Estimates, from a fitted model

We take the ML-estimated volume per atom of F$_{13}$P$_{4}$Rb to be 16.37 Å³.

Importantly, the ML-estimated volume per atom V₀ of Ge$_{2}$NiTa is 13.71 Å³.

Q: What is the ML-estimated mean atomic volume of CoH$_{8}$MoO$_{8}$?
A: 8.70 Å³.

We study H$_{2}$Mo$_{2}$O$_{7}$, whose ML-estimated volume per atom is 12.45 Å³.

The ML-estimated mean atomic volume of K2GaSi2 (room temperature) is 27.2 Å³ per atom.

Input parameters for Ni$_{12}$Si$_{4.85}$B$_{0.15}$: ML-estimated volume per atom = 11.22 Å^3

We study GaTiNaO4, whose ML-estimated volume per atom is 15.1 Å³ per atom.

Typical value at room temperature, ML-estimated average atomic volume of BrCaCeI$_{2}$O$_{6}$ (R3m, rhombohedral): 18.89 Å^3